Estimated by a model fitted to DFT

ScB12 (110)/GaP (110) by estimated r2SCAN+rVV10 (remark: this method failed a lab check: work of separation) -> ideal work of separation (W_sep) 2.5 J/m2
I41/amd GdVO4(110) on P63mc ZnO(10-10) by estimated r2SCAN+rVV10 -> ideal work of separation (W_sep) 1 J/m2
Hf (10-11)/Ni3Se2 (10-11) by estimated r2SCAN+rVV10 -> ideal work of separation (W_sep) 3.3 J/m2
R-3m RbLuS2(10-11) on Immm CsO(011) by estimated r2SCAN+rVV10 -> ideal work of separation (W_sep) 0.4 J/m2
ScNi2 (111)/Na (110) by estimated r2SCAN+rVV10 -> ideal work of separation (W_sep) 1.4 J/m2
TiN (001)/orthorhombic perovskite-type YAlO3 (010) interface by estimated r2SCAN+rVV10 (remark: this method failed a lab check: a work of adhesion's change between two substrates) -> separation work 2 J/m2
Ti5Al2C3 (0001)/KLaO2 (10-14) by estimated r2SCAN+rVV10 (remark: this method failed a lab check: work of separation) -> ideal work of separation (W_sep) 1.3 J/m2
Fm-3m NbN(100) on I41/amd Mo2N(101) by estimated r2SCAN+rVV10 -> ideal work of separation (W_sep) 3.7 J/m2
Li (111)/MgAl2C2 (0001) by estimated r2SCAN+rVV10 (remark: this method failed a lab check: work of separation) -> ideal work of separation (W_sep) 1 J/m2
BAs (111)A/CrGeTe3 (0001) by estimated r2SCAN+rVV10 -> ideal work of separation (W_sep) 0.5 J/m2
V (110)/TiO2-ended cubic perovskite-type SrTiO3 (001) interface by estimated r2SCAN+rVV10 (remark: this method failed a lab check: a work of adhesion's change between two substrates) -> separation work 3 J/m2
NbGa3 (001)/TbHg (110) by estimated r2SCAN+rVV10 -> ideal work of separation (W_sep) 2.5 J/m2
ThP (100)/WC (10-10) by estimated r2SCAN+rVV10 -> ideal work of separation (W_sep) 2.6 J/m2
Fm-3m ThN(111) on P63mc InN(11-20) by estimated r2SCAN+rVV10 (remark: this method failed a lab check: work of separation) -> ideal work of separation (W_sep) 3.4 J/m2
TbN (100)/ScAlO3 (100) by estimated r2SCAN+rVV10 -> ideal work of separation (W_sep) 1.5 J/m2
I-4 ZnGa2Te4(100) on Fdd2 Ba3P4(110) by estimated r2SCAN+rVV10 -> ideal work of separation (W_sep) 0.8 J/m2
LiCoO2 (10-14)/Sr3P2O8 (01-12) by estimated r2SCAN+rVV10 -> ideal work of separation (W_sep) 1.1 J/m2
Pm-3m BaMoO3(100) on Pnma Sb2Se3(101) by estimated r2SCAN+rVV10 (remark: this method failed a lab check: work of separation) -> ideal work of separation (W_sep) 0.8 J/m2
PdAs2 (100)/InGaSb2 (001) [zincblende (100)] by estimated r2SCAN+rVV10 (remark: this method failed a lab check: work of separation) -> ideal work of separation (W_sep) 1 J/m2
Ta2Se (001)/Cu3VSe4 (110) by estimated r2SCAN+rVV10 (remark: this method failed a lab check: work of separation) -> ideal work of separation (W_sep) 0.5 J/m2
Y3Ge5 (010)/ScPt3 (100) by estimated r2SCAN+rVV10 -> ideal work of separation (W_sep) 3.5 J/m2
Pt (110)/ZrRu (100) by estimated r2SCAN+rVV10 -> ideal work of separation (W_sep) 5.9 J/m2
BaAg5 (0001)/Cu (100) by estimated r2SCAN+rVV10 -> ideal work of separation (W_sep) 2.5 J/m2
I4/mcm Ta2B(001) on Pm-3m ScRh3(100) by estimated r2SCAN+rVV10 -> ideal work of separation (W_sep) 6.3 J/m2
I-42m Cu2ZnSiTe4(110) on I-42d CuInSe2(110) by estimated r2SCAN+rVV10 -> ideal work of separation (W_sep) 0.8 J/m2
tetragonal GeO2 (110)/Ba2ZnN2 (110) by estimated r2SCAN+rVV10 -> ideal work of separation (W_sep) 1 J/m2
Ru (0001)/NdCd (111) by estimated r2SCAN+rVV10 -> ideal work of separation (W_sep) 3.5 J/m2
Cu3Al (100)/fcc Co (110) by estimated r2SCAN+rVV10 -> ideal work of separation (W_sep) 3.3 J/m2
Pd (001)/ζ-Fe2N-type V2C (110) interface by estimated r2SCAN+rVV10 (remark: this method has passed no lab check, and failed one on pairs that react) -> separation work 4.6 J/m2
GeSb2Te4 (0001)/HfSe2 (0001) by estimated r2SCAN+rVV10 -> ideal work of separation (W_sep) 0.2 J/m2
LuNiSb (110)/SrS (100) by estimated r2SCAN+rVV10 -> ideal work of separation (W_sep) 0.9 J/m2
Bi (01-12)/MgTiO3 (01-12) by estimated r2SCAN+rVV10 (remark: this method failed a lab check: work of separation) -> ideal work of separation (W_sep) 0.4 J/m2